This document contains no calculations or measurements, only machine-learned estimates of what each named method would give. Some random noise has been added.

What does ML-estimated HSE06 hybrid DFT give for the binding energy (positive if they attract) (between neutral defects) of Al on Ga's site next to interstitial N in β-Ga2O3 (C2/m)? about 1.0 eV.
For a system consisting of an interface holding F at a coverage of 0.44 ML between CuPd(110) and MgF<sub>2</sub>(101) (remark: this method failed a lab check: a work of adhesion's change between two substrates), the ML-estimated r2SCAN+rVV10 relaxed work of separation (cost per unit area of detaching the film, with the impurity on the more favourable face) is 1.03 J/m².
Question: For an interface between amorphous Zr<sub>0.7</sub>La<sub>0.3</sub>O<sub>1.85</sub> and Si(001) containing the Al_Si substitutional defect (remark: an idealized interface; a learned potential made the glass), what is the dopant segregation energy (positive if the dopant prefers the semiconductor interior to every interface site) in ML-estimated r2SCAN meta-GGA? Answer: about -1.4 eV.
The ML-estimated HSE06 hybrid DFT prediction for the total cluster binding energy of a vacant site bordered by one C and one In in substitutional positions in Si (remark: all defects neutral) is 2.2 eV.
Modelling the Mn_i-Mo_i complex in anatase titania with ML-estimated HSE06 hybrid DFT, one finds that the pair binding energy (neutral pair from neutral constituents, positive means attraction) is 0.8 eV.
In the ML-estimated r2SCAN meta-GGA description of P substituting for Si at the interface of SiGe(001) with an overlayer of ZrIr<sub>3</sub> (relaxed from COD 1523584) (remark: an idealized interface), the segregation energy (final minus initial energy as the dopant leaves the semiconductor interior for the best interface site) is -0.9 eV.
Here the work of separation for the interface between Sn(100) and Mo<sub>5</sub>Si<sub>3</sub>(101) containing 1.3e15 atoms/cm² of Cl (remark: this method has passed no lab check, and failed one on pairs that react) is given by ML-estimated r2SCAN+rVV10 as about 1.4 J/m².
With exchange and correlation described by ML-estimated HSE06 hybrid DFT, the neutral-interstitial binding energy for the dopant-decorated vacancy Sn4V in diamond cubic Si (Fd-3m) with one Pt atom in an interstitial position attached is 1.49 eV.
ML-estimated HSE06 hybrid DFT puts the cumulative binding energy for a complex of one vacancy and one Ga and three Sb on adjoining lattice sites in diamond-cubic Ge (Fd-3m) (remark: all defects neutral) at 5.2 eV.
According to ML-estimated HSE06 hybrid DFT, the interstitial trapping energy for the complex formed when Al at an interstitial site joins the dopant-decorated vacancy Sb3V in Si (remark: all defects neutral) equals 3.95 eV.
For the gold–titanium complex (Au_i–Ti_i) in cubic calcium fluoride, we find the ML-estimated HSE06 hybrid DFT binding energy Eb for neutral defects (energy cost of separating the pair) to be 3.3 eV.
